Values estimated by a neural network for materials that may not exist (not calculations):

Compound, Symmetry, System, Theory, Remark, Result
(100) BeZnS2 surface, "Pna21, orthorhombic", from the bulk band edges, ML-HSE06, -, ionization potential 6.92 eV
Al4NaK3Si2C6O24, "P-1, triclinic", -, ML-r²SCAN, -, hole effective mass 12.3 m_e
GaAsP (P content 18.75%)/Cd0.25Mg0.75S0.75Se0.25 heterojunction (substrate: GaAs(001)), -, -, ML-HSE06 + SOC, this method failed a lab check, conduction-band offset (Cd0.25Mg0.75S0.75Se0.25 minus GaAs0.8125P0.1875) 0.03 eV
HgTi2P4O14, "P-1, triclinic", -, ML-r²SCAN+U and HSE06, -, optical permittivity ε_opt 3.06
Mg2MoO4, P4122, -, ML-r²SCAN+U, -, ΔHf -2.60 eV per atom
"Ag5SbS4 (110) (Cmc21) on a Si (110) (Fd-3m) substrate, lattice match 3", -, -, ML-r²SCAN+rVV10 with HSE06 band edges, -, valence-band offset (Ag5SbS4 minus Si) -0.42 eV
amorphous Co65Fe10P25, -, -, ML-r²SCAN, a learned potential made the glass, formation energy per atom -0.18 eV per atom
Pca21 HfO2(100) on I-42d CuGaSe2(101), -, -, ML-r²SCAN+rVV10 with HSE06 band edges, -, valence-band offset (HfO2 minus CuGaSe2) -3.47 eV
Hg0.5Zn0.5S0.375Se0.625/InP heterojunction (substrate: InP(001)), -, -, ML-HSE06 + SOC, this method failed a lab check, valence-band offset (Hg0.5Zn0.5S0.375Se0.625 minus InP) -0.12 eV
SnCd3Br8, "R-3m, rhombohedral", -, ML-r²SCAN+rVV10, -, K0 19.6 GPa
Sr2Tl2O5, "Cmc21, orthorhombic", -, ML-r²SCAN, -, r2SCAN electronic dielectric constant 4.94
glassy Ge27S38Se35, -, -, ML-r²SCAN with HSE06's shift, a learned potential made the glass; this method failed a lab check, estimated Tauc band gap 2.00 eV
Sc12Be5Fe5SbAu, "Imm2, orthorhombic", -, ML-r²SCAN, -, ħω_p 1.87 eV
Ca3Y2Hf7Er2Te5, I4/mmm, -, ML-PBEsol, -, ΔHf -0.75 eV per atom
AgTlLu2Se4, "I4mm, tetragonal", temp. 300 K, ML-r²SCAN+rVV10, -, monoisotopic lattice thermal conductivity 0.97 W m-1 K-1
Nb5As4, "I4/m, tetragonal", -, ML-r²SCAN, -, bulk resistivity at room temperature 53 μΩ-cm
PaAlBr6Cl2, "C2, monoclinic", -, ML-r²SCAN, -, CBM effective mass 40 m_e
bilayer GeTe2, -, -, ML-r²SCAN+rVV10, this method failed a lab check, separation energy per unit area 0.334 J m-2
HoCo2NiB2, Cmmm, (100) surface, ML-r²SCAN, -, work function φ 4.10 eV
Sn3In3LaGeO14, "I-42d, tetragonal", -, ML-r²SCAN+rVV10, -, shear modulus 68 GPa
CaPtS, "Pca21, orthorhombic", -, ML-r²SCAN, without LO-TO splitting, highest optical phonon frequency at Γ 348 1/cm
(170) Be13Cu2Se14 surface, "P2221, orthorhombic", -, ML-r²SCAN+rVV10, -, ionization potential 5.24 eV
NiAl2NbAs3O12, "Pmc21, orthorhombic", -, ML-r²SCAN, -, ΔHf -2.08 eV per atom
Fm-3m NbN(100) on R-3m Ca2AsI(10-14), -, -, ML-r²SCAN+rVV10 with HSE06 band edges, this method failed a lab check, Schottky barrier to the conduction band 0.68 eV